Compound, Symmetry, Case, Theory, CBM effective mass [m0]
La4Se7S, P1, -, ML-r²SCAN+rVV10, 0.31
K2SnCl4·H2N, No. 62, -, ML-r²SCAN, 1.42
RaCeN2, No. 8, carriers: electrons, "ML-HSE06 with spin-orbit coupling where it matters, over all directions", 1.55
Ag8SnTe6, No. 31, -, ML-r²SCAN, 0.131
CsNaV2Br8, No. 148, -, ML-r²SCAN+U+rVV10, 21.4
FrKSeOF8, P21, -, ML-r²SCAN, 10.0
Na3Cd2SbO6, No. 15, -, ML-r²SCAN, 0.32
Co3Sn(TeO4)4, No. 46, -, ML-r²SCAN+U, 0.55
Li3ThSn3TeF11, No. 4, -, ML-r²SCAN+rVV10, 1.35
Mg2B3O7, P-1, -, ML-r²SCAN+U, 9.0
LaBi2Al5S12, No. 142, -, ML-r²SCAN+rVV10, 1.60
CuRuO3F, P-1, -, ML-r²SCAN, 2.13
AuCl2F, No. 71, -, ML-r²SCAN+rVV10, 0.74
MgCd3S4, Pmn21, -, ML-r²SCAN+rVV10, 0.212
calcium fluorotitanate, No. 148, -, ML-r²SCAN, 20.5
Rb2AuPO4, No. 9, -, ML-r²SCAN, 1.00
B9H8Hf2O2S, No. 4, -, ML-r²SCAN+rVV10, 3.0
CsNiThTe3, No. 2, -, ML-r²SCAN+rVV10, 4.4
Cs2RbGaO3, No. 12, -, ML-r²SCAN, 0.39
Sc2GaNbO6, R3, -, ML-r²SCAN+U, 4.3
Pd3F8, No. 14, -, ML-r²SCAN, 3.9
K2CaRaSb2, P-4m2, -, ML-r²SCAN+rVV10, 0.30
ZrNb2Sn3As2Pb8O26, C2, -, ML-r²SCAN, 0.49
RbCaScCl6, No. 163, -, ML-r²SCAN+rVV10, 29
Cs2CdSnTe4, No. 15, -, ML-r²SCAN+rVV10, 0.48
anhydrous magnesium chloride, No. 164, -, ML-r²SCAN+rVV10, 0.43
C13H14Hf2O2, No. 2, -, ML-r²SCAN+rVV10, 6.5
Rb4Na2U2Si8O25, No. 12, -, ML-r²SCAN+rVV10, 47
Na2MgSiSe4, No. 80, -, ML-r²SCAN+rVV10, 0.45
PbInCl3, No. 62, -, ML-r²SCAN+rVV10, 0.73
ThMg3Bi3, No. 148, -, ML-r²SCAN+rVV10, 0.60
CaB2P2H10, No. 5, -, ML-r²SCAN+rVV10, 0.87